Surrogate-model predictions

Crystal; Case; Functional; Neutral complex dissociation energy [eV]
m-ZrO2; C at an O site next to an extra, interstitial Na atom; ML-predicted HSE06; 2.58